These calculated values have been blurred a little, so none is exact.

Result for the a-Mg0.9Sr0.1O0.73N0.18/GaN insulator-semiconductor interface (remark: a learned potential made the glass), approximate r²SCAN with hybrid band edges level, valence band offset (hole barrier): about 0.30 eV.
If you need the partitioning energy (bulk Ge minus bulk Si0.25Ge0.75) for Sb in place of Ge or Si at the interface of Ge on Si0.25Ge0.75(001) (1.59×10¹⁴ per cm²) (remark: the alloy is an ordered stand-in), approximate r2SCAN gives 0.09 eV.
Next is the strontium–vacancy pair moving on the hafnium sublattice in polar orthorhombic hafnium(IV) oxide (6- charge state), where approximate r2SCAN puts the upper-bound migration barrier for 3D percolation at 4.35 eV.
Within the approximate r2SCAN approximation, the binding energy of the solute-vacancy pair (positive when bound) for the tin–vacancy pair moving on the silver sublattice in Ag (metallic silver) takes the value about 0.3 eV.
Property: metastable (3−/2−) CTL above the VBM; system: the F_O-v_Hf associate in monoclinic hafnium(IV) oxide; approximate HSE06 value: about 1.1 eV.
We consider the N_O-S_O associate in ZnO (zinc monoxide) (remark: N_O–S_O can rearrange into a lower defect), for which the approximate HSE06 pair binding energy (isolated defects minus complex) for neutral pair from neutral constituents is -0.24 eV.
As for the Zr_Al-v_Al associate in AlN (aluminium nitride), the (2−/−) CTL above the VBM with approximate HSE06 comes out at about 2.45 eV.
